Q: What does ML-DFT (r2SCAN) give for RuPt in contact with HfSiO₄, with 4.5 interfacial O atoms per nm² (remark: a learned potential made the glass)?
A: The ideal work of separation with unrelaxed surfaces is 1.15 J m-2.

Q: What does ML-DFT (r2SCAN) give for RuTa on amorphous ZrO2 with 7 O/nm² between them (remark: a learned potential made the glass)?
A: The ideal work of separation with unrelaxed surfaces is 3.04 J m-2.

Q: What does ML-DFT (r2SCAN) give for largely disordered MnRe in contact with HfO₂ (remark: a learned potential made the glass)?
A: The ideal work of separation with unrelaxed surfaces is 2.89 J m-2.

Q: What does ML-DFT (r2SCAN) give for AlSi in contact with HfO₂, with 4.5 interfacial O atoms per nm² (remark: a learned potential made the glass)?
A: The ideal work of separation with unrelaxed surfaces is 3.31 J m-2.

Task: estimate the ML-DFT (r2SCAN) result for Si₃Tc in contact with HfO₂ (remark: a learned potential made the glass).
Answer: ideal work of separation with unrelaxed surfaces 1.75 J m-2

Task: estimate the ML-DFT (r2SCAN) result for PtCu in contact with SiO₂ (remark: a learned potential made the glass).
Answer: ideal work of separation with unrelaxed surfaces 0.53 J m-2

Task: estimate the ML-DFT (r2SCAN) result for Pt3Cd on amorphous HfSiO4 (remark: a learned potential made the glass).
Answer: ideal work of separation with unrelaxed surfaces 0.79 J m-2

Q: What does ML-DFT (r2SCAN) give for largely disordered Pt₃Al in contact with ZrO₂, with 7 interfacial O atoms per nm² (remark: a learned potential made the glass)?
A: The ideal work of separation with unrelaxed surfaces is 3.60 J m-2.

Q: What does ML-DFT (r2SCAN) give for Ti₃Ag in contact with Al₂O₃, with 4.5 interfacial O atoms per nm² (remark: a learned potential made the glass)?
A: The ideal work of separation with unrelaxed surfaces is 2.64 J m-2.

Q: What does ML-DFT (r2SCAN) give for Au₃Tc in contact with Al₂O₃ (remark: a learned potential made the glass)?
A: The ideal work of separation with unrelaxed surfaces is 0.64 J m-2.

Q: What does ML-DFT (r2SCAN) give for crystalline Ti₃YN₄ in contact with ZrO₂ (remark: a learned potential made the glass)?
A: The ideal work of separation with unrelaxed surfaces is 2.20 J m-2.

Task: estimate the ML-DFT (r2SCAN) result for OsRu in contact with ZrO₂ (remark: a learned potential made the glass).
Answer: ideal work of separation with unrelaxed surfaces 2.26 J m-2

Q: What does ML-DFT (r2SCAN) give for Cr₃Nb in contact with SiO₂ (remark: a learned potential made the glass)?
A: The ideal work of separation with unrelaxed surfaces is 1.96 J m-2.

Task: estimate the ML-DFT (r2SCAN) result for crystalline YZrN₂ in contact with Al₂O₃ (remark: a learned potential made the glass).
Answer: ideal work of separation with unrelaxed surfaces 1.92 J m-2

Task: estimate the ML-DFT (r2SCAN) result for crystalline Al₃ScC₄ in contact with Al₂O₃ (remark: a learned potential made the glass).
Answer: ideal work of separation with unrelaxed surfaces 2.70 J m-2

Task: estimate the ML-DFT (r2SCAN) result for Mg₃Ba in contact with Al₂O₃ (remark: a learned potential made the glass).
Answer: ideal work of separation with unrelaxed surfaces 1.73 J m-2